Estimates for ideal, clean interfaces

With estimated r2SCAN+rVV10, we obtain for GeSe(100) deposited on Sr2NI(10-11) a work of separation per unit area of 0.33 J/m2.
Calculations on LaCuO3(01-12) deposited on Sr2B2O5(001) with estimated r2SCAN+rVV10 (remark: this method failed a lab check: work of separation) yield a work of separation per unit area of 0.85 J/m2.
Calculations on Cu6Sn5(001) deposited on TaVO5(100) with estimated r2SCAN+rVV10 (remark: this method failed a lab check: work of separation) yield a work of separation per unit area of 0.55 J/m2.
Calculations on P63/mcm Hf5Ge3(0001) on Fm-3m Co2MnSi(111) with estimated r2SCAN+rVV10 yield a work of separation per unit area of 4.26 J/m2.
With estimated r2SCAN+rVV10, we obtain for CuAu3(100) deposited on ZrGe(110) a work of separation per unit area of 2.66 J/m2.
Calculations on V(110) deposited on ZrNi3(10-10) with estimated r2SCAN+rVV10 yield a work of separation per unit area of 5.04 J/m2.
With estimated r2SCAN+rVV10, we obtain for cubic TaN(100) deposited on Zr2Si(101) a work of separation per unit area of 2.52 J/m2.
Calculations on Ca(111) in contact with rutile-structured GeO2(100) with estimated r2SCAN+rVV10 (remark: this method failed a lab check: a work of adhesion's change between two substrates) yield an interface separation energy of 2.45 J/m2.
With estimated r2SCAN+rVV10, we obtain for AlAs(110) deposited on Ag2SO4(011) a work of separation per unit area of 1.64 J/m2.
Calculations on MoGe2(001) deposited on LiI(100) with estimated r2SCAN+rVV10 (remark: this method failed a lab check: work of separation) yield a work of separation per unit area of 0.52 J/m2.
With estimated r2SCAN+rVV10, we obtain for Im-3m Ta(110) on Fm-3m PbS(111) (remark: this method failed a lab check: work of separation) a work of separation per unit area of 1.61 J/m2.
With estimated r2SCAN+rVV10, we obtain for tetragonal GeO2(101) deposited on SrS(100) a work of separation per unit area of 1 J/m2.